# Properties predicted by machine learning for known or invented materials

We ran ML-HSE06 + SOC on In0.5Al0.5As/Zn0.75Mg0.25Se on GaAs(001) (remark: this method failed a lab check) and found that its valence band offset of In0.5Al0.5As with respect to Zn0.75Mg0.25Se is 1.03 eV.

When orthorhombic La4InSn3 (Pmm2, No. 25) is calculated with ML-r²SCAN, the estimated energy gap is 0.00 eV.

We ran ML-r²SCAN on monoclinic Rb2SrSeSO6 (Pc, No. 7) and found that its mh is 8.5 m₀.

When trigonal Ge2As2Te5(0001) with a fcc Cu(100) overlayer is calculated with ML-r2SCAN+rVV10 with HSE06 band edges (remark: this method failed a lab check), the n-SBH is 0.01 eV.

We ran ML-r²SCAN on a (0 0 1)-oriented surface of monoclinic VTi3O6 (C2/m, No. 12) and found that its work function φ is 3.30 eV.

When cubic Ni24Mg8N7 (Pm-3m, No. 221) is calculated with ML-r²SCAN, the estimated energy gap is 0.00 eV.

When hexagonal FeCo2AsP2 (P-6m2, No. 187) is calculated with ML-r2SCAN, quasi-harmonic to first order, the r²SCAN orientation-averaged coefficient of linear thermal expansion at room temperature is 9.7 10⁻⁶/K.

When vanadium substituting for Mg in orthorhombic MgSnAsP (I2_12_12_1, No. 24) is calculated with ML-r2SCAN+rVV10 with HSE06 band edges (remark: further charges may be stable), the E(+/0) - E_VBM is 0.98 eV.

When trigonal NaLiMg3S4 (P3m1, No. 156) is calculated with ML-r²SCAN, the Tr(κL)/3 of the isotopically pure material at room temperature (BTE, r2SCAN functional) is 7.3 W/mK.

When cubic TiGa3C4 (Pm-3m, No. 221) is calculated with ML-r2SCAN, from the Fermi surface, the average plasma frequency is 5.76 eV.

We ran ML-r²SCAN on orthorhombic Ac2AlP3 (Pnma, No. 62) and found that its Tr(κL)/3 of the isotopically pure material at room temperature (BTE, r2SCAN functional) is 3.3 W/mK.

We ran ML-r2SCAN+rVV10 on Rh(111) on N-ended Ta2N(−12−11) (ε-Fe2N structure) (remark: this method failed a lab check) and found that its separation work is 4.28 J/m^2.

We ran an ML model of the study of a defect (r2SCAN, against HSE06's band edges) on Li at an interstitial site (Li_{i}) in tetragonal Ba2ZrO4 (I4/mmm, No. 139) (remark: further charges may be stable) and found that its defect formation energy at mid-gap under the most favorable growth conditions is -0.45 eV.

We ran ML-r²SCAN on the Cu–Ag antisite pair in monoclinic AgCuPO4 (C2/m, No. 12) (charge: 0) and found that its defect formation energy E_form of a closely spaced antisite pair is 0.69 eV.

We ran an ML model of a dielectric-dependent hybrid + SOC on β-Al1.5In0.5O3/β-Al1.5Ga0.5O3 on β-Ga2O3(001) (remark: this method failed a lab check) and found that its valence band offset of β-Al1.5In0.5O3 with respect to β-Al1.5Ga0.5O3 is 0.03 eV.

When a film of CrB2 on GaN(0001) is calculated with ML-r²SCAN, the interface energy is 2.08 J/m^2.

We ran ML-r²SCAN on rhombohedral Cu3TaTeSe3 (R3m, No. 160) and found that its estimated energy gap is 1.63 eV.

When a Bi0.5La0.5ScO3/NaSb0.5Ta0.5O3 heterostructure on SrTiO3(001) is calculated with an ML model of a dielectric-dependent hybrid + SOC (remark: this method failed a lab check), the valence band offset of La0.5Bi0.5ScO3 with respect to NaTa0.5Sb0.5O3 is 1.49 eV.

When δ-NbN(100)/orthorhombic BaCu2Se2(100) is calculated with ML-r2SCAN+rVV10 (remark: this method failed a lab check), the ideal work of separation (W_sep) is 1.43 J/m^2.

We ran ML-r2SCAN with HSE06 band edges on ScNiSi on 4H-SiC(0001) (remark: this method failed a lab check) and found that its n-SBH is 1.29 eV.

When Ba vacancy (V_{Ba}) diffusion in triclinic Ba2Cu2RuO6 (P-1, No. 2) (ion charge: 3, path: the easiest) is calculated with ML-r2SCAN+U on a learned potential's paths, the migration energy is 1.66 eV.

When Ag vacancy in LaAgSeS (P21/c) is calculated with ML-DD-RSH-CAM (remark: further charges may be stable), the E(0/−) - E_VBM is 0.00 eV.

We ran ML-r2SCAN+rVV10 on trigonal Li2ZrI6 (P-31c, No. 163) and found that its estimated energy gap is 1.98 eV.

We ran ML-r²SCAN on YAl3H12O12 (C2) and found that its ion-clamped dielectric constant is 2.54.